ML-r²SCAN gives zinc in aluminum at 650 K a grain boundary segregation free energy of -0.16 eV. ML-r²SCAN predicts that La in Mo at 750 K has a grain boundary segregation free energy of -2.14 eV. ML-r²SCAN predicts that bismuth in titanium at 600 K has a grain boundary segregation free energy of -0.38 eV. ML-r²SCAN gives technetium in copper at 700 K a grain boundary segregation free energy of -0.30 eV. ML-r²SCAN gives beryllium in cobalt at 750 K a grain boundary segregation free energy of -0.31 eV. ML-r²SCAN gives oxygen in gold at 600 K a grain boundary segregation free energy of -0.37 eV. ML-r²SCAN predicts that Mg in Ni at 500 K has a grain boundary segregation free energy of -0.58 eV. ML-r²SCAN predicts that mercury in gold at 800 K has a grain boundary segregation free energy of -0.25 eV.